# A fitted model's guesses for possibly hypothetical materials (not calculations)

CsRb2MgCl5 [No. 71] was studied in ML-r²SCAN+rVV10, where its electron mass parallel to the c-axis equals 0.46 m_0.